A fitted model's guesses (not first-principles results)

ML-r2SCAN+rVV10 and r2SCAN predicts that Cd₂Be₂TeSe₃ [C2] has a size of hydrostatic d of 0.31 pC/N.
ML-r²SCAN predicts that Ba₃CaMg₂Te₂O₁₂ [R3m] has a size of hydrostatic d of 0.35 pC/N.
ML-r2SCAN+rVV10 and r2SCAN gives HfGeSe4 [Cmc21] a size of hydrostatic d of 3.76 pC/N.
ML-r²SCAN predicts that ScAlN2 [Pmc21] has a size of hydrostatic d of 16.90 pC/N.
ML-r2SCAN+rVV10 and r2SCAN gives Th3P4-type Th₃Sb₄ a size of hydrostatic d of 0.00 pC/N.
ML-r²SCAN gives LaAl₃(AcO₃)₄ [R32] a size of hydrostatic d of 0.47 pC/N.
ML-r2SCAN+rVV10 and r2SCAN predicts that ZnGaSbSe [R3m] has a size of hydrostatic d of 0.73 pC/N.
ML-r²SCAN gives Ta₂Cu₂GaSb [I4̄2d] a size of hydrostatic d of 0.07 pC/N.
ML-r²SCAN predicts that CaZr(TaO₄)₂ [I4̄m2] has a size of hydrostatic d of 0.00 pC/N.
ML-r²SCAN gives Sr₂GeO₄ [Pna2₁] a size of hydrostatic d of 0.44 pC/N.
ML-r²SCAN gives ZrOS [P213] a size of hydrostatic d of 0.19 pC/N.